Surrogate-model predictions for real and hypothetical materials (not calculations):

Pt(110)/1L-Bi2Te3 contact
functional: ML-r2SCAN+rVV10 with HSE06 band edges
remark: this method failed a lab check
electron barrier: -0.4 eV

TaS2/1L-PdSe2 contact
functional: ML-r2SCAN+rVV10 with HSE06 band edges
remark: this method failed a lab check
electron barrier: 1.8 eV

Ru(0001)/1L-HfSe2 contact
functional: ML-r2SCAN+rVV10 with HSE06 band edges
remark: this method failed a lab check
electron barrier: 0.3 eV

Ir(111)/1L-ZrSe2 contact
functional: ML-r2SCAN+rVV10 with HSE06 band edges
remark: this method failed a lab check
electron barrier: 0.5 eV